ML estimates for known or invented materials

When amorphous Si51Hf32Al17 oxynitride with 20% N is calculated with ML-r2SCAN+rVV10 (remark: a learned potential made the glass), the formation energy per atom is -2.8 eV per atom.
We ran ML-r2SCAN on Fe72Co9B13Ga6 metallic glass (remark: a learned potential made the glass) and found that its formation energy per atom is 0.0 eV per atom.
We ran ML-r2SCAN on Co71B21Fe8 metallic glass (remark: a learned potential made the glass) and found that its formation energy per atom is 0.0 eV per atom.
We ran ML-r2SCAN+rVV10 on amorphous 33.9Al2O3-23.6Ta2O5-42.5HfO2 (mol%) (remark: a learned potential made the glass) and found that its formation energy per atom is -3.3 eV per atom.